1. Sc4SrC2Sb (No. 187): ML-r2SCAN meta-GGA bandwidth of hyperbolic dispersion 0.17 eV
2. MgY2Se4 (No. 227): ML-r2SCAN meta-GGA hole polaron binding energy 62 meV
3. Ge5TiIn6 (No. 71): ML-r2SCAN meta-GGA second-order elastic constant C66 26 GPa
4. CuTiO3 (R3c): ML-r2SCAN meta-GGA infrared intensity sum 6712 km/mol
5. C14H14CuTi4O6 (No. 2): ML-r²SCAN+rVV10 m_h* (DOS) 8 m0
6. GdWN3 (Ama2): ML-r2SCAN meta-GGA effective hole mass along the crystallographic c axis 1.6 m0
7. MnSb3(AsO4)6 (No. 1): ML-r²SCAN+U and HSE06 magnitude of the hydrostatic piezoelectric strain constant 0.8 pC/N
8. CsNa2Be6(BO3)5 (C2): ML-r2SCAN meta-GGA average phonon frequency 598 1/cm
9. Ca3HfZr3Zn6Ni (No. 38): ML-r2SCAN meta-GGA predicted E_gap with SO coupling 0.0 eV
10. K2MgHf2Te6 (No. 12): ML-r²SCAN+rVV10 valence-band separation E_v1 − E_v2 0.00 eV
11. Sr12BiV7O32 (No. 1), (0 0 1) slab: ML-r2SCAN meta-GGA predicted band gap energy at the crystal face 2.5 eV
12. Mg2PaN3 (No. 12), calculated at 300 K: ML-r2SCAN meta-GGA lattice thermal conductivity including grain-boundary scattering (100 nm grains) 3.4 W/m-K